Output of a DFT surrogate for materials that may not exist:

## rhombohedral Ag₃S₈(0001) slab (R-3, No. 148)
ML-r2SCAN+rVV10 results
specific surface energy: 0.4 J m-2

## CoAsP (Pbca), (001) surface
ML-r2SCAN meta-GGA results
specific surface energy: 1.3 J m-2

## rhombohedral Ag₂Cd₃P₁₀(01-18) slab (R3m, No. 160)
ML-r2SCAN+rVV10 results
specific surface energy: 0.8 J m-2

## Ca3LaMgPd8Pt6 (I4/mmm), (103) surface
ML-r2SCAN meta-GGA results
specific surface energy: 1.4 J m-2

## CuMgCoO4 (Imma), (121) surface
ML-r2SCAN+rVV10 results
specific surface energy: 1.7 J m-2

## rhombohedral chromic fluoride(10-10) slab (R-3c, No. 167)
ML-r2SCAN meta-GGA results
specific surface energy: 1.1 J m-2

## tetragonal CuY₂SnAs₄(103) slab (I-42m, No. 121)
ML-r2SCAN meta-GGA results
specific surface energy: 0.7 J m-2

## orthorhombic Ag₂CuTeBr₂(132) slab (Imm2, No. 44)
ML-r2SCAN meta-GGA results
specific surface energy: 0.2 J m-2

## rhombohedral Mo₈Al₄₁(10-10) slab (R-3, No. 148)
ML-r2SCAN meta-GGA results
specific surface energy: 1.5 J m-2

## tetragonal Zr₄Mn₇In₂₁RhAu(103) slab (I-4m2, No. 119)
ML-r2SCAN meta-GGA results
specific surface energy: 0.9 J m-2

## orthorhombic YMoC₂(102) slab (Pnma, No. 62)
ML-r2SCAN meta-GGA results
specific surface energy: 1.8 J m-2

## Lu4InTe3 (P2/c), (11-1) surface
ML-r2SCAN meta-GGA results
specific surface energy: 0.6 J m-2